These calculated values have been blurred a little, so none is exact.

Method: approximate HSE; property: metastable E(+1/0) - E_VBM; structure: a defect pair of a H interstitial defect and an O vacancy in cuprite cuprous oxide (remark: the atom fills the vacancy); value: 1.12 eV.
For reference, the approximate HSE metastable E(0/−1) - E_VBM for a defect pair of a substitutional O impurity at the As site and a substitutional B impurity at the Ga site in zincblende gallium arsenide is 0.26 eV.
Going by approximate r²SCAN, the metastable E(−1/−2) - E_VBM for a defect pair of a F interstitial defect and an In vacancy in bixbyite indium oxide (remark: v_In–F_i(-2) can rearrange into a lower defect; the host may rearrange around v_In–F_i(-2); v_In–F_i can rearrange into a lower defect) should be 0.9 eV.
Checked the approximate PBE0 metastable E(0/−1) - E_VBM for a defect pair of an O vacancy and a substitutional Y impurity at the La site in A-type lanthanum oxide and got about 5.60 eV.
For a defect pair of a substitutional Si impurity at the Zr site and a substitutional C impurity at the O site in monoclinic zirconia, the approximate HSE metastable E(−1/−2) - E_VBM is about 2.6 eV.
